# Predictions of a model fitted to DFT for materials that may not exist (not first-principles results)

ScAlN<sub>2</sub> (No. 33)
functional: ML-r2SCAN
electronic permittivity by r2SCAN: 5.40